Estimated by a model fitted to DFT

Within estimated r²SCAN+rVV10, the Cmcm YSi(010)/Im-3m W(111) interface is found to have an ideal work of separation of 3.52 J m⁻². Fm-3m Mg2Sn(110) on F-43m YPtSb(100) was studied in estimated r²SCAN+rVV10, where its ideal work of separation equals 1.54 J m⁻². Within estimated r²SCAN+rVV10, the P6/mmm LaZn<sub>5</sub>(11-21)/P6/mmm YSi<sub>2</sub>(11-20) interface is found to have an ideal work of separation of 1.79 J m⁻². the Ni(111)–C-terminated W<sub>2</sub>C(110) (ζ-Fe2N structure) interface was studied in estimated r²SCAN+rVV10 (remark: this method has passed no lab check, and failed one on pairs that react), where its ideal work of separation equals 3.53 J m⁻². P63/mmc ScTe(10-13) on Pm-3m CoGa(110) was studied in estimated r²SCAN+rVV10, where its ideal work of separation equals 2.19 J m⁻². the I4/mcm Nb<sub>5</sub>Si<sub>3</sub>(101)/Fm-3m Ba<sub>2</sub>MgWO<sub>6</sub>(111) interface was studied in estimated r²SCAN+rVV10 (remark: this method failed a lab check: work of separation), where its ideal work of separation equals 2.17 J m⁻². the R-3m TlBiS<sub>2</sub>(0001)/P-3m1 La<sub>2</sub>O<sub>2</sub>S(0001) interface was studied in estimated r²SCAN+rVV10, where its ideal work of separation equals 0.27 J m⁻². the P4/mmm MnAl(201)/R-3m As(0001) interface was studied in estimated r²SCAN+rVV10, where its ideal work of separation equals 1.39 J m⁻².